- LaPr3In2O9 (C2): ML-r2SCAN+rVV10 (remark: without LO-TO splitting) maximum zone-center phonon frequency (no LO-TO splitting) 611 cm-1
- nickel zirconium oxide NiZrO3 (R3c, rhombohedral): ML-r2SCAN+U (remark: without LO-TO splitting) maximum zone-center phonon frequency (no LO-TO splitting) 724 cm-1
- BaAl2Si4 (Immm): ML-r2SCAN (remark: without LO-TO splitting) maximum zone-center phonon frequency (no LO-TO splitting) 428 cm-1
- Rb2Ca(CO3)2 (R-3m, rhombohedral): ML-r2SCAN (remark: without LO-TO splitting) maximum zone-center phonon frequency (no LO-TO splitting) 1435 cm-1
- GeTeSe (Pbcn, orthorhombic): ML-r2SCAN+rVV10 (remark: without LO-TO splitting) maximum zone-center phonon frequency (no LO-TO splitting) 296 cm-1
- SrLaMnRhO6 (R3): ML-r2SCAN+U (remark: without LO-TO splitting) maximum zone-center phonon frequency (no LO-TO splitting) 672 cm-1
- Fe2AsP3 (Pm, monoclinic): ML-r2SCAN (remark: without LO-TO splitting) maximum zone-center phonon frequency (no LO-TO splitting) 470 cm-1
- magnesium vanadium selenide Mg3VSe4 (P-4, tetragonal): ML-r2SCAN (remark: without LO-TO splitting) maximum zone-center phonon frequency (no LO-TO splitting) 308 cm-1
- potassium manganese selenide K6MnSe4 (P6_3mc, hexagonal): ML-r2SCAN+rVV10 (remark: without LO-TO splitting) maximum zone-center phonon frequency (no LO-TO splitting) 200 cm-1
- GdAsO4 (I41/a): ML-r2SCAN (remark: without LO-TO splitting) maximum zone-center phonon frequency (no LO-TO splitting) 827 cm-1
- strontium beryllium nitride Sr7Be2N6 (C2/m, monoclinic): ML-r2SCAN (remark: without LO-TO splitting) maximum zone-center phonon frequency (no LO-TO splitting) 1111 cm-1
- calcium gadolinium aluminum sulfide Ca2GdAlS5 (Cmc2_1, orthorhombic): ML-r2SCAN (remark: without LO-TO splitting) maximum zone-center phonon frequency (no LO-TO splitting) 509 cm-1
- rubidium silver selenide RbAgSe (Cmcm, orthorhombic): ML-r2SCAN+rVV10 (remark: without LO-TO splitting) maximum zone-center phonon frequency (no LO-TO splitting) 219 cm-1
- calcium indium aluminum sulfide CaInAlS4 (P-1, triclinic): ML-r2SCAN (remark: without LO-TO splitting) maximum zone-center phonon frequency (no LO-TO splitting) 489 cm-1
- sodium osmium bromide Na2OsBr6 (P2_1/c, monoclinic): ML-r2SCAN+rVV10 (remark: without LO-TO splitting) maximum zone-center phonon frequency (no LO-TO splitting) 243 cm-1
- Ba2As9HC3F (I4, tetragonal): ML-r2SCAN (remark: without LO-TO splitting) maximum zone-center phonon frequency (no LO-TO splitting) 1806 cm-1